Approximate values from a learned model:

Formula & Symmetry & System & Functional & Remark & Result \\
\hline
orthorhombic Cr3C2(100)/rhombohedral InSe(0001) & - & - & ML-r2SCAN+rVV10 with HSE06 band edges & this method failed a lab check & electron Schottky barrier 0.52 eV \\
a-TeO2–Bi2O3–Al2O3 (83.7 mol% TeO2, 11 mol% Bi2O3, 5.2 mol% Al2O3) & - & - & ML-r2SCAN+rVV10 & a learned potential made the glass & modulus of elasticity 44.5 GPa \\
RuGa/AlN(10-10) Schottky contact & - & - & ML-r2SCAN with HSE06 band edges & this method failed a lab check & electron Schottky barrier 2.88 eV \\
a-Bi2O3–Ta2O5–ZrO2 (50.9 mol% Bi2O3, 30.9 mol% Ta2O5, 18.2 mol% ZrO2) & - & - & ML-r2SCAN with HSE06's shift & a learned potential made the glass; this method failed a lab check & predicted Tauc bandgap Eg 3.80 eV \\
TiPdAs(101) slab & #62 & - & ML-r2SCAN & - & E_vac − EF 4.15 eV \\
Sb & #166 & dilute Ba solute & ML-r2SCAN+rVV10 & - & solution energy relative to the elemental solute -1.12 eV \\
Ni2TaWO6 & #11 & - & ML-r2SCAN+U & - & effective mass of electrons 3.3 m0 \\
Ti2W4CrBi2 & I4/mmm & - & ML-r2SCAN & - & ΔHf 0.05 eV atom⁻¹ \\
Ag2RaGeTe3S & #8 & - & ML-r2SCAN & - & bulk modulus 32.7 GPa \\
Zr2Al5Si(111) slab & #55 & - & ML-r2SCAN & - & surface formation energy 1.32 J m⁻² \\
Ti3Cd/a-ZrO2 interface, with 4.5 O/nm² at the interface & - & - & ML-r2SCAN & a learned potential made the glass & work of adhesion Wad for rigid separation 3.82 J m⁻² \\
Mg dissolved in Ti at 550 K & - & - & ML-r2SCAN & - & Gibbs energy of GB segregation -0.17 eV \\